Estimates for ideal, clean interfaces

Ni (110) grown on AgBr (110)
functional: estimated r²SCAN+rVV10
remark: this method failed a lab check: work of separation
work of separation: 1.6 J/m²